Values estimated by a neural network for real and hypothetical materials (not calculations)

| crystal | symmetry | method | hole mass [m_e] |
|---|---|---|---|
| monoclinic Hf$_{10}$H$_{24}$N$_2$NiO$_6$ | C2, monoclinic | ML-r²SCAN+rVV10 | 1.99 |